Provenance: each value below was estimated by a machine-learned model emulating the named method, and none was calculated or measured. Some random noise has been added.

Q: What is the estimated HSE06 binding energy (positive if they attract) (between neutral defects) for the Cl_Si-S_Si associate in diamond cubic Si (#227)? A: 2.57 eV.
Estimated HSE06 | a dopant-vacancy complex of composition Sb3NV in diamond-cubic Ge (remark: all defects neutral) | total binding energy | 6.2 eV
For the binding energy (positive if they attract) (between neutral defects) of the Au_{i}–Zn_{Si} center in zincblende Si0.5Ge0.5 (an ordered alloy), estimated HSE06 yields 1.31 eV.
The total association energy (energy released when the vacancy and all dopants come together, all species neutral) obtained with estimated HSE06 for a dopant-vacancy complex of composition MgTe3V in diamond cubic silicon is 10.4 eV.
Estimated HSE06 | an extra Au atom between lattice sites attached to a monovacancy with one Te substituted in its first shell in Ge (remark: all defects neutral) | binding energy of the added interstitial | about 4.02 eV
Checked the estimated HSE06 pairing energy (neutral defects, > 0 is attractive) for a cadmium-on-silicon substitution complexed with a manganese-on-silicon substitution in zinc-blende Si0.5Ge0.5 (ordered alloy phase) and got 0.1 eV.
The estimated HSE06 value of the Eb for neutral pair from neutral constituents (> 0 is attractive) for a defect pair of molybdenum on a lattice site and yttrium on a lattice site (Mo_Si–Y_Si) in diamond cubic Si is 3.0 eV.
Modelling interstitial Au next to interstitial Ni in diamond cubic Si (Fd-3m) with estimated HSE06, one finds that the E$_{b}$ (neutral defects, isolated defects minus complex) is about 0.98 eV.
Checked the estimated HSE06 pairing energy (energy cost of separating the pair) for neutral defects for a substitutional magnesium impurity at the germanium site neighboring a substitutional bromine impurity at the silicon site in zinc blende SiGe (chemically ordered alloy) and got about 3.2 eV.
Result for interstitial Pd next to interstitial Zr in diamond-cubic Ge (Fd-3m), estimated HSE06 level, binding energy (positive if they attract) (between neutral defects): about 1.4 eV.
Note on the dopant-decorated vacancy SnAl2V in Ge: cluster binding energy (isolated neutral vacancy and dopants minus the neutral cluster) with estimated HSE06 is 2.04 eV.
